# Properties predicted by machine learning for possibly hypothetical materials

With ML-HSE06, we obtain for amorphous Ge15As15Se56Te14 (remark: a learned potential made the glass) an estimated band gap excluding tail states of 2.08 eV.
Calculations on Si0.85Mg0.15O1.003N0.564 glass with ML-r2SCAN (remark: a learned potential made the glass) yield an estimated band gap including tail states of 3.54 eV.
With ML-HSE06, we obtain for (TiO2)0.467(SiO2)0.446(Al2O3)0.087 glass (remark: a learned potential made the glass) an estimated band gap including tail states of 4.33 eV.
With ML-r2SCAN, we obtain for Si0.8Al0.16Ti0.04O1.373N0.365 glass (remark: a learned potential made the glass) an estimated band gap including tail states of 2.59 eV.
With ML-r2SCAN, we obtain for amorphous Sb67Al33 oxide (remark: a learned potential made the glass) an estimated band gap including tail states of 2.62 eV.
Calculations on amorphous Si81Mg19 oxide with ML-HSE06 (remark: a learned potential made the glass) yield an estimated band gap including tail states of 5.69 eV.
Calculations on Si6As17Sb25S52 glass (at.%) with ML-r2SCAN+D3 (remark: a learned potential made the glass) yield an estimated band gap excluding tail states of 1.82 eV.
Calculations on (Al2O3)0.52(Ta2O5)0.48 glass with ML-r2SCAN (remark: a learned potential made the glass) yield an estimated band gap including tail states of 3.78 eV.
Calculations on Ga18Ge9Se64S9 glass (at.%) with ML-r2SCAN+D3 (remark: a learned potential made the glass) yield an estimated band gap excluding tail states of 1.49 eV.
Calculations on amorphous Ge15As6Sb79 with ML-HSE06 (remark: a learned potential made the glass) yield an estimated band gap excluding tail states of 1.26 eV.
Calculations on Sb13Se18S69 glass (at.%) with ML-r2SCAN+D3 (remark: a learned potential made the glass) yield an estimated band gap excluding tail states of 1.66 eV.
Calculations on (TiO2)0.765(Al2O3)0.204(Y2O3)0.031 glass with ML-HSE06 (remark: a learned potential made the glass) yield an estimated band gap including tail states of 4.06 eV.
With ML-r2SCAN+D3, we obtain for Se90Sb10 glass (remark: a learned potential made the glass) an estimated band gap excluding tail states of 1.37 eV.
With ML-HSE06, we obtain for (SiO2)0.828(La2O3)0.075(TiO2)0.097 glass (remark: a learned potential made the glass) an estimated band gap including tail states of 5.04 eV.
With ML-HSE06, we obtain for amorphous As37Ge12Te41Se10 (remark: a learned potential made the glass) an estimated band gap excluding tail states of 1.49 eV.
Calculations on amorphous Ge62Ta38 oxide with ML-HSE06 (remark: a learned potential made the glass) yield an estimated band gap including tail states of 4.86 eV.